ML estimates for real and hypothetical materials.

1. Mg2PdO4 in Pc: ML-HSE06 estimated electronic band gap 2.67 eV
2. orthorhombic CdS₂ in Pnnm, no. 58: ML-GW (G₀W₀@HSE06) estimated electronic band gap 2.34 eV